Hf3Mn2Ga6 (space group #59); ML-DFT-r2SCAN; formation energy: -0.44 eV per atom
Ba2CeTcSe3S3 (space group #225); ML-r2SCAN+U; formation energy: -1.74 eV per atom
ordered Ba0.5Sr2.5Sc2 (space group #123); ML-DFT-r2SCAN; formation energy: 0.16 eV per atom
ordered Ga2Ge0.5Si0.5Te (space group #121); ML-HSE06+D3; formation energy: -0.19 eV per atom
Ba3Sr3Sn3Bi8Pd3 (space group #156); ML-DFT-r2SCAN; formation energy: -0.75 eV per atom
Ba2YSb3Te8 (space group #11); ML-r2SCAN+rVV10; formation energy: -0.97 eV per atom
La2AuTe (space group #63); ML-r2SCAN+rVV10; formation energy: -1.33 eV per atom
Mg4Al2Sb2Se3 (space group #166); ML-DFT-r2SCAN; formation energy: -0.89 eV per atom